Estimates for ideal, clean interfaces

{"formula": "V2C(111)/V(110)", "xc": "surrogate r2SCAN+rVV10", "work of separation [J/m²]": 5.18}
{"formula": "Pm-3m Ti3AlC(110) on Fd-3m Ca2Nb2O7(110)", "xc": "surrogate r2SCAN+rVV10", "remark": "this method failed a lab check: work of separation", "work of separation [J/m²]": 1.92}
{"formula": "Cu3Al(100)/Mo2GaC(0001)", "xc": "surrogate r2SCAN+rVV10", "work of separation [J/m²]": 4.38}
{"formula": "TmMg(110)/Ta2C(01-11)", "xc": "surrogate r2SCAN+rVV10", "work of separation [J/m²]": 2.86}
{"formula": "Sb(0001)/rutile-type OsO2(110) interface", "xc": "surrogate r2SCAN+rVV10", "remark": "this method has passed no lab check, and failed one on pairs that react", "work of separation [J/m²]": 1}
{"formula": "Ta3S2(010)/Mg2Sn(110)", "xc": "surrogate r2SCAN+rVV10", "remark": "this method failed a lab check: work of separation", "work of separation [J/m²]": 0.55}
{"formula": "ZrGe(110)/YSe(100)", "xc": "surrogate r2SCAN+rVV10", "work of separation [J/m²]": 1.33}
{"formula": "Pd2Ge(10-10)/InSb(110)", "xc": "surrogate r2SCAN+rVV10", "remark": "this method failed a lab check: work of separation", "work of separation [J/m²]": 1.61}
{"formula": "TaO2(100)/VTc(111)", "xc": "surrogate r2SCAN+rVV10", "work of separation [J/m²]": 2.55}
{"formula": "W2C(101)/PbF2(111)", "xc": "surrogate r2SCAN+rVV10", "remark": "this method failed a lab check: work of separation", "work of separation [J/m²]": 1.47}
{"formula": "LaSn3(100)/Ag2SiS3(001)", "xc": "surrogate r2SCAN+rVV10", "remark": "this method failed a lab check: work of separation", "work of separation [J/m²]": 1.18}
{"formula": "CaAgAs(10-10)/ScAlO3(110)", "xc": "surrogate r2SCAN+rVV10", "work of separation [J/m²]": 1.17}
{"formula": "Sr3SnO(100)/ZrB2(11-20)", "xc": "surrogate r2SCAN+rVV10", "work of separation [J/m²]": 1.95}
{"formula": "Pm-3m ScPt(110) on F-43m BeS(110)", "xc": "surrogate r2SCAN+rVV10", "remark": "this method failed a lab check: work of separation", "work of separation [J/m²]": 1.45}
{"formula": "C2/m Pt3Si(110) on P63/mmc Cd(10-10)", "xc": "surrogate r2SCAN+rVV10", "work of separation [J/m²]": 2.46}
{"formula": "Pm-3n V3Si(100) on I41/a CaWO4(101)", "xc": "surrogate r2SCAN+rVV10", "remark": "this method failed a lab check: work of separation", "work of separation [J/m²]": 1.28}
{"formula": "Lu2WO6(001)/Y2O3(110)", "xc": "surrogate r2SCAN+rVV10", "work of separation [J/m²]": 2.45}
{"formula": "FeCo(110)/Li(110)", "xc": "surrogate r2SCAN+rVV10", "work of separation [J/m²]": 2.14}
{"formula": "SrPd2(110)/Th3Sb4(110)", "xc": "surrogate r2SCAN+rVV10", "remark": "this method failed a lab check: work of separation", "work of separation [J/m²]": 2.24}
{"formula": "P6/mmm LaGa2(10-11) on C2/c LaNbO4(010)", "xc": "surrogate r2SCAN+rVV10", "remark": "this method failed a lab check: work of separation", "work of separation [J/m²]": 0.77}
{"formula": "cubic C(110)/SiC(110) (F-43m)", "xc": "surrogate r2SCAN+rVV10", "work of separation [J/m²]": 4.12}
{"formula": "ScSi(010)/Li(100)", "xc": "surrogate r2SCAN+rVV10", "work of separation [J/m²]": 1.3}
{"formula": "R-3c Ni3C(10-14) on Pm-3m ThTe(110)", "xc": "surrogate r2SCAN+rVV10", "work of separation [J/m²]": 3.43}
{"formula": "P4/mmm NbRu(101) on Cmce BaSiN2(010)", "xc": "surrogate r2SCAN+rVV10", "remark": "this method failed a lab check: work of separation", "work of separation [J/m²]": 1.47}
{"formula": "Pb(001) on KMgF3(110) (cubic perovskite structure)", "xc": "surrogate r2SCAN+rVV10", "remark": "this method failed a lab check: a work of adhesion's change between two substrates", "work of separation [J/m²]": 0.31}
{"formula": "ZrPtGe(100)/KMgH3(100)", "xc": "surrogate r2SCAN+rVV10", "remark": "this method failed a lab check: work of separation", "work of separation [J/m²]": 0.86}
{"formula": "Sb2TeSe2(0001)/PbS(100)", "xc": "surrogate r2SCAN+rVV10", "work of separation [J/m²]": 0.32}
{"formula": "TiSb2(101)/LaNbO4(010)", "xc": "surrogate r2SCAN+rVV10", "remark": "this method failed a lab check: work of separation", "work of separation [J/m²]": 0.74}
{"formula": "R-3m AgScO2(01-12) on Pm-3m BaSnO3(100)", "xc": "surrogate r2SCAN+rVV10", "work of separation [J/m²]": 1.24}
{"formula": "RbHoS2(11-20)/RaF2(111)", "xc": "surrogate r2SCAN+rVV10", "work of separation [J/m²]": 0.79}
{"formula": "I4/m Hf5Te4(110) on Pm-3m NdCd(100)", "xc": "surrogate r2SCAN+rVV10", "work of separation [J/m²]": 1.64}
{"formula": "Ti(10-10)/W2B(101)", "xc": "surrogate r2SCAN+rVV10", "work of separation [J/m²]": 5.56}